Output of a DFT surrogate for real and hypothetical materials (not simulated directly).

Calculations on In0.77P0.14Al0.09O1.64 glass with ML-r2SCAN+rVV10 (remark: a learned potential made the glass) yield an energy of formation of -2.06 eV atom⁻¹.
With ML-r2SCAN+rVV10, we obtain for amorphous Sb46Sn30Al24 oxide (remark: a learned potential made the glass) an energy of formation of -1.92 eV atom⁻¹.
With ML-r2SCAN+rVV10, we obtain for SiO2-CaO-B2O3 glass (31.8 mol% CaO and 13.6 mol% B2O3, balance SiO2) (remark: a learned potential made the glass) an energy of formation of -3.00 eV atom⁻¹.
With ML-r2SCAN+rVV10, we obtain for amorphous B44La37Mo19 oxide (remark: a learned potential made the glass) an energy of formation of -3.00 eV atom⁻¹.
Calculations on glassy B22Co57Si17Zr4 with ML-DFT (r2SCAN) (remark: a learned potential made the glass) yield an energy of formation of -0.17 eV atom⁻¹.
With ML-r2SCAN+rVV10, we obtain for amorphous Cr62Ge22Al16 oxide (remark: a learned potential made the glass) an energy of formation of -2.20 eV atom⁻¹.
Calculations on amorphous Si71B14Ba12La3 oxide with ML-r2SCAN+rVV10 (remark: a learned potential made the glass) yield an energy of formation of -2.99 eV atom⁻¹.
With ML-r2SCAN+rVV10, we obtain for As10Ge3Te87 glass (remark: a learned potential made the glass) an energy of formation of 0.13 eV atom⁻¹.
Calculations on amorphous Al73Si14La13 oxide with ML-r2SCAN+rVV10 (remark: a learned potential made the glass) yield an energy of formation of -3.27 eV atom⁻¹.
Calculations on glassy B10Co14Fe12Ni64 with ML-DFT (r2SCAN) (remark: a learned potential made the glass) yield an energy of formation of 0.03 eV atom⁻¹.
Calculations on amorphous Sb51Se32S8Ta9 with ML-r2SCAN+rVV10 (remark: a learned potential made the glass) yield an energy of formation of -0.20 eV atom⁻¹.
With ML-r2SCAN+rVV10, we obtain for Ge4Se72Te24 glass (remark: a learned potential made the glass) an energy of formation of 0.06 eV atom⁻¹.
Calculations on glassy Fe37Y44Zr19 with ML-DFT (r2SCAN) (remark: a learned potential made the glass) yield an energy of formation of 0.18 eV atom⁻¹.
With ML-r2SCAN+rVV10, we obtain for Al2O3-SiO2-La2O3 glass (28.7 mol% Al2O3 and 18.4 mol% La2O3, balance SiO2) (remark: a learned potential made the glass) an energy of formation of -3.29 eV atom⁻¹.
With ML-DFT (r2SCAN), we obtain for glassy Cu48W17Zr35 (remark: a learned potential made the glass) an energy of formation of 0.09 eV atom⁻¹.
With ML-r2SCAN+rVV10, we obtain for amorphous O61Al39 oxide (remark: a learned potential made the glass) an energy of formation of -2.40 eV atom⁻¹.